Machine-learning estimates, not calculations

When tetragonal Cu$_2$HgSiTe$_4$(110) on top of cubic InAs(110) is calculated with surrogate r2SCAN+rVV10, the work of separation is 0.7 J/m².

We ran surrogate r2SCAN+rVV10 on Ni(001) on IrO2(101) (rutile structure) (remark: this method has passed no lab check, and failed one on pairs that react) and found that its work of separation is 3.5 J/m².

We ran surrogate r2SCAN+rVV10 on TiB(210) covered by Ce(001) (remark: this method has passed no lab check, and failed one on pairs that react) and found that its work of separation is 3 J/m².

We ran surrogate r2SCAN+rVV10 on SiC(100) (F-43m) on top of orthorhombic GaO$_2$H(100) and found that its work of separation is 4.5 J/m².